# Estimates from a network trained on simulations for real and hypothetical materials

ML-r2SCAN+rVV10 run on C14H10FNOTe (P-1) finished: average electron effective mass = 4.9 m0
an ML model of a dielectric-dependent hybrid with spin–orbit coupling run on LaGa0.75Sc0.25O3/PbTiO3 on KTaO3(001) (remark: this method failed a lab check) finished: E_c(second layer) - E_c(first layer) = -2.87 eV
ML-PBEsol run on TiZnAl2 (P4/mmm), (104) face finished: electron work function = 4.46 eV
ML-r2SCAN+rVV10 run on La3GaP4 (Pmn21) finished: bulk modulus K = 68 GPa
ML-r²SCAN run on ThTi3Nb3InAs4 (P-4m2) finished: bulk modulus K = 140 GPa
ML-r2SCAN+D4 run on Ti5GaAs2 (I4/mcm), (211) face finished: electron work function = 3.93 eV
ML-HSE06 run on GaAcF6 (R-3), N on F's site (remark: further charges may be stable) finished: trap level E_t − E_v (1-/0) = 4.48 eV
ML-r2SCAN+rVV10 run on a-Te53Ge33Al7Se7 (remark: a learned potential made the glass) finished: per-atom formation energy = -0.05 eV per atom
ML-r2SCAN+rVV10 run on Ag2GeSe2S (Cmc21) (remark: without LO-TO splitting) finished: highest phonon wavenumber at q = 0 (without LO–TO splitting) = 363 cm^-1
ML-r2SCAN+D3 run on a-S52As31Se12Ga5 (remark: a learned potential made the glass) finished: predicted energy gap excluding band tails = 1.86 eV
ML-r2SCAN+rVV10 with HSE06 band edges run on Ge4As2Te7(0001)/InSe(0001) [P-6m2] finished: E_v(film) - E_v(substrate) = 1.10 eV
ML-DD-RSH-CAM run on AlAsSe (C2/m), vacancy on the arsenic sublattice (remark: further charges may be stable) finished: trap level E_t − E_v (0/1+) = 0.54 eV